Within ML-r2SCAN meta-GGA, the (12-32) surface of Sn3UN6 in R-3 is found to have an E<sub>surf</sub> of 1.4 J m⁻².